Provenance: each value below was estimated by a machine-learned model emulating the named method, and none was calculated or measured. Some random noise has been added.

Density functional theory with surrogate r²SCAN+rVV10 puts the relaxed work of adhesion for CuZn(110) bonded to Ni2Si(210) with nitrogen at a dose of 3.2e14 cm^-2 in between (remark: this method has passed no lab check, and failed one on pairs that react) at about 2.78 J/m².
With exchange and correlation described by surrogate HSE06, the Eb for neutral pair from neutral constituents (energy cost of separating the pair) for Sr_{In}–F_{i} in IGZO (InGaZnO4) (No. 10, an ordered alloy) is about 0.7 eV.
Density functional theory with surrogate r²SCAN+rVV10 puts the work of separation (relaxed, with the impurity staying on whichever surface gives the lower energy) for Au(111) deposited over silicon at an areal density of 8.2 nm^-2 on SnO2(110) (remark: this method failed a lab check: a work of adhesion's change between two substrates) at 2.3 J/m².
We consider interstitial hydrogen bound to a monovacancy with two Te substituted in its first shell in Si-I, for which the surrogate HSE06 neutral-interstitial binding energy is about 2.09 eV.
Surrogate r2SCAN predicts the interfacial work of separation (both surfaces relaxed, impurity retained by the one that binds it more strongly) for the Cu(001)/ZrN(001) junction incorporating a sheet density of 8.4e14 sulfur atoms per cm² (remark: not checked against measurements) to be about 1.76 J/m².
Note on a Ru–F defect pair (RuGe–FGe) in Ge: pair binding energy (neutral pair from neutral constituents, energy released on pairing) with surrogate HSE06 is 1.8 eV.
System: Sn on Ti's site next to interstitial Ag in rutile TiO2 (P42/mnm); functional: surrogate HSE06; binding energy E_b (neutral defects, energy released on pairing): about 0.36 eV.
Result for the hafnium-oxygen pair (Hf<sub>i</sub>–O<sub>Ge</sub>) in diamond-cubic Ge, surrogate HSE06 level, binding energy of the complex (energy cost of separating the pair) for neutral pair from neutral constituents: about 3.4 eV.
For a system consisting of the antimony-on-Si substitution sitting between the Ta0.6Si0.4O2.3 film and the Si(100) surface (remark: an idealized interface; a learned potential made the glass), the surrogate r2SCAN dopant segregation energy (positive if the dopant prefers the semiconductor interior to every interface site) is -0.48 eV.
If you need the interstitial-to-cluster binding energy for a single B2V defect in Si (silicon) with one molybdenum atom in an interstitial position attached (remark: all defects neutral), surrogate HSE06 gives 3.9 eV.
For Pd-ended PdCoO2(0001) coated with Pt(001), with nitrogen at an areal density of 3.6 nm^-2 at the boundary (remark: not checked against measurements), the surrogate r2SCAN work of separation after relaxation is 2.9 J/m².
The surrogate r2SCAN functional places the work of separation (relaxed, with the impurity staying on whichever surface gives the lower energy) for the TiN(001)/α-cristobalite-structured SiO2(001) interface after the addition of nitrogen at an areal density of 10.4 nm^-2 (remark: not checked against measurements) at 0.2 J/m².
